Estimated by a model fitted to DFT

CaFe2O4-type SrY2O4 (100) covered by trigonal Pr2O2S (0001) was studied in surrogate r2SCAN+rVV10, where its interface separation energy equals 0.82 J m⁻².

Within surrogate r2SCAN+rVV10, I-42m V3S(110) on Pn-3m Ag2O(110) (remark: this method failed a lab check: work of separation) is found to have an interface separation energy of 3.5 J m⁻².

Within surrogate r2SCAN+rVV10, cubic PbSe (110) covered by monoclinic Bi2In4S9 (001) is found to have an interface separation energy of 0.58 J m⁻².

Within surrogate r2SCAN+rVV10, tetragonal TiAl3 (112) covered by cubic LaMg2 (111) is found to have an interface separation energy of 2.08 J m⁻².

defect chalcopyrite ZnAl2Te4 (100) covered by cubic HoTe (100) was studied in surrogate r2SCAN+rVV10 (remark: this method failed a lab check: work of separation), where its interface separation energy equals 0.49 J m⁻².

tetragonal Cr5B3 (112) covered by cubic LaMg (100) was studied in surrogate r2SCAN+rVV10, where its interface separation energy equals 3.05 J m⁻².

Within surrogate r2SCAN+rVV10, hexagonal LaSeF (10-12) covered by rhombohedral RbHoS2 (0001) is found to have an interface separation energy of 0.47 J m⁻².

rhombohedral LaCuO3 (01-12) covered by tetragonal ZrAl3 (001) was studied in surrogate r2SCAN+rVV10, where its interface separation energy equals 6.58 J m⁻².